Estimated by a model fitted to DFT

- tetragonal cadmium germanium arsenide (110) covered by cubic cesium lead bromide (110): surrogate r²SCAN+rVV10 ideal work of separation 0.4 J m⁻²
- Fm-3m MgSe(100) on P2/c Lu2WO6(100): surrogate r²SCAN+rVV10 ideal work of separation 1.1 J m⁻²
- Cmcm Hf3AlN(001) on Fm-3m HfC(100): surrogate r²SCAN+rVV10 ideal work of separation 2.9 J m⁻²
- pyrochlore-type lanthanum zirconate (110) covered by tetragonal CdZnTe2(100) [zincblende (110)]: surrogate r²SCAN+rVV10 ideal work of separation 0.4 J m⁻²
- CrB-type tantalum monoboride (001) covered by hexagonal Ti2GaC(10-10): surrogate r²SCAN+rVV10 ideal work of separation 3.1 J m⁻²
- cubic lithium sulfide (111) covered by hexagonal ZrNi3(0001): surrogate r²SCAN+rVV10 (remark: this method failed a lab check: work of separation) ideal work of separation 0.9 J m⁻²
- Pm-3m TbZn(111) on Pm-3n Nb3Te(111): surrogate r²SCAN+rVV10 ideal work of separation 3.1 J m⁻²
- Fm-3m ScB12(100) on Pm-3n Nb3Te(100): surrogate r²SCAN+rVV10 ideal work of separation 4.7 J m⁻²
- F-43m AlP(110) on P63/mmc LiO(11-20): surrogate r²SCAN+rVV10 ideal work of separation 1.6 J m⁻²
- orthorhombic perovskite sodium magnesium fluoride (001) covered by trigonal silver subfluoride (10-10): surrogate r²SCAN+rVV10 (remark: this method failed a lab check: work of separation) ideal work of separation 0.9 J m⁻²
- trigonal AgScSe2(10-10) covered by monoclinic arsenic telluride (100): surrogate r²SCAN+rVV10 ideal work of separation 0.3 J m⁻²
- trigonal CaMg2Sb2(0001) covered by rhombohedral B13C2(0001): surrogate r²SCAN+rVV10 (remark: this method failed a lab check: work of separation) ideal work of separation 1.8 J m⁻²
- trigonal BaMg2Bi2(0001) covered by B1 sodium hydride (100): surrogate r²SCAN+rVV10 ideal work of separation 0.5 J m⁻²
- tetragonal palladium sulfide (001) covered by cubic tantalum nitride (100): surrogate r²SCAN+rVV10 (remark: this method failed a lab check: work of separation) ideal work of separation 2.2 J m⁻²
- MAX-phase V2GaC(0001) covered by cubic Laves phase MgCu2(111): surrogate r²SCAN+rVV10 ideal work of separation 4.3 J m⁻²
- CrSi2-type tantalum digermanide (10-10) covered by hexagonal PtSn(10-10): surrogate r²SCAN+rVV10 ideal work of separation 2.1 J m⁻²
- I4/mmm Hf3Te2(001) on R-3c LaAlO3(01-12): surrogate r²SCAN+rVV10 (remark: this method failed a lab check: work of separation) ideal work of separation 0.4 J m⁻²
- Pnnm PtGe2(010) on Pm-3m LaPd3(100): surrogate r²SCAN+rVV10 ideal work of separation 3 J m⁻²
- P-3m1 Ni2In3(01-11) on Pm-3m BaNbO3(100): surrogate r²SCAN+rVV10 ideal work of separation 1.3 J m⁻²
- tetragonal Ba3In2O6(001) covered by hexagonal strontium(10-11): surrogate r²SCAN+rVV10 (remark: this method failed a lab check: work of separation) ideal work of separation 1.3 J m⁻²
- orthorhombic gold(III) oxide (100) covered by cubic silicon(111): surrogate r²SCAN+rVV10 ideal work of separation 4.7 J m⁻²
- rhombohedral RbDyO2(10-14) covered by fluorite-type PtIn2(111): surrogate r²SCAN+rVV10 (remark: this method failed a lab check: work of separation) ideal work of separation 0.8 J m⁻²
- potassium(110) in contact with dinickel boride (101): surrogate r²SCAN+rVV10 (remark: this method has passed no lab check, and failed one on pairs that react) ideal work of separation 1.3 J m⁻²
- post-perovskite CaPtO3(010) covered by cubic cobalt disilicide (111): surrogate r²SCAN+rVV10 (remark: this method failed a lab check: work of separation) ideal work of separation 1.9 J m⁻²
- cubic lead selenide (100) covered by orthorhombic lead chloride (100): surrogate r²SCAN+rVV10 ideal work of separation 0.2 J m⁻²
- hexagonal CaAgAs(10-10) covered by inverse perovskite Ti3AlN(100): surrogate r²SCAN+rVV10 (remark: this method failed a lab check: work of separation) ideal work of separation 2.4 J m⁻²
- I4/mcm CoSn2(100) on P21212 Pd7Se4(110): surrogate r²SCAN+rVV10 ideal work of separation 2.4 J m⁻²
- P63/mmc Pm(0001) on I-42d CuInS2(101): surrogate r²SCAN+rVV10 (remark: this method failed a lab check: work of separation) ideal work of separation 2.7 J m⁻²
- hexagonal copper aluminum oxide (11-20) covered by face-centered cubic platinum(111): surrogate r²SCAN+rVV10 (remark: this method failed a lab check: work of separation) ideal work of separation 1.7 J m⁻²
- cubic BaMoO3(100) covered by B2 thorium monotelluride (110): surrogate r²SCAN+rVV10 ideal work of separation 2.3 J m⁻²
- P6422 TaSi2(10-10) on Fm-3m Au(100): surrogate r²SCAN+rVV10 ideal work of separation 3 J m⁻²
- cubic barium oxide (100) covered by orthorhombic barium metaniobate (021): surrogate r²SCAN+rVV10 ideal work of separation 0.6 J m⁻²